Estimated by a model fitted to DFT

SiO2 (10-11) [P3221] with a MgF2 (101) [P42/mnm] overlayer
functional: ML-estimated r2SCAN+rVV10
work of separation W_sep: 1.8 J/m^2

Ba2TiO4 (001) [P21/c] with a Nb2C (201) [Pnma] overlayer
functional: ML-estimated r2SCAN+rVV10
remark: this method failed a lab check: work of separation
work of separation W_sep: 1.9 J/m^2

AlSb (110) [F-43m] with a Rh2S3 (100) [Pbcn] overlayer
functional: ML-estimated r2SCAN+rVV10
work of separation W_sep: 1.12 J/m^2

ScAs (100) [Fm-3m] with a TaC (100) [Fm-3m] overlayer
functional: ML-estimated r2SCAN+rVV10
work of separation W_sep: 1.11 J/m^2